Estimates, from a fitted model

For each compound: ML-estimated static relative permittivity; ML-estimated volume per atom [Å³]; ML-estimated melting point [K]
MnH6N2O7 = 5.6 9.95 454
IrF4 = 4.78 12.98 594
Ag2Mo0.92W0.08O4 = 9.3 14.34 1015
Mg3As2O8 = 6.7 12.19 1654
KNbZnO4 (space group P4322) = 10.3 15.61 1364
Sr2Hf2MgF14 = 7.4 14.08 1220
ZnTi(SiO3)3 = 7.9 12.17 1671
Sr2GdTaO6 (strontium gadolinium tantalate) (space group I4/m) = 29.3 14.30 2581